Machine-learned estimates follow: all values approximate what the named method would give, and none is a calculation or measurement. Some random noise has been added.

The estimated DFT-r2SCAN value of the relaxed work of adhesion for the Cu (111)/ZnTiO$_3$ (0001) (ilmenite type) junction incorporating a sheet density of 7.5e14 H atoms per cm² (remark: not checked against measurements) is about 0.4 J m⁻².
Modelling the Ni (111)/ZrO$_2$ (001) (tetragonal zirconia structure) interface with Al at a coverage of 0.20 ML (remark: not checked against measurements) with estimated DFT-r2SCAN, one finds that the work of separation after relaxation is 1.2 J m⁻².
Evaluating the work of separation (relaxed, with the impurity staying on whichever surface gives the lower energy) for an interface holding P at 0.56 monolayer coverage between Al (111) and MgB-terminated MgB$_2$ (10-14) (aluminium diboride type) (remark: not checked against measurements) with estimated DFT-r2SCAN gives 1.4 J m⁻².
Modelling Au (001) on NaCl (001) (rock salt type) with O at an areal density of 11.6 nm^-2 between them (remark: this method failed a lab check: a work of adhesion's change between two substrates) with estimated r2SCAN+rVV10, one finds that the relaxed work of separation is 0.4 J m⁻².
Density functional theory with estimated r2SCAN+rVV10 puts the work of separation after relaxation for the Pd (111)-on-MgAl$_2$O$_4$ (001) (spinel type) interface carrying N at a coverage of 0.24 ML (remark: this method failed a lab check: a work of adhesion's change between two substrates) at 0.6 J m⁻².
In this work, the work of adhesion (energy per area to part the interface into relaxed surfaces, leaving the impurity where the energy is lower) for Rh (111)/Li$_2$CO$_3$ (001) (zabuyelite type) with 0.38 ML of N between film and substrate (remark: not checked against measurements) at the estimated DFT-r2SCAN level is 0.1 J m⁻².
As for the interface between Pd (001) and Li$_3$PO$_4$ (010) (lithiophosphate type) containing S at a coverage of 1/4 ML (remark: not checked against measurements), the relaxed work of separation (impurity left on the energetically preferred surface) with estimated DFT-r2SCAN comes out at 0.1 J m⁻².
With estimated DFT-r2SCAN, the film-substrate work of separation (including relaxation, with the impurity remaining on the surface where it is more stable) for the Ta (110)/YTaO$_4$ (010) (M′-fergusonite type) stack with F at 3/4 monolayer coverage between the layers (remark: not checked against measurements) is 0.5 J m⁻².
Note that the estimated r2SCAN+rVV10 work of separation (relaxed separated slabs minus the joined interface, per unit area, with the impurity on its preferred side) for CoAl (110) in contact with ZrSi (111) (FeB type) across an interface containing 1/3 ML of H (remark: this method has passed no lab check, and failed one on pairs that react) is about 2.6 J m⁻².
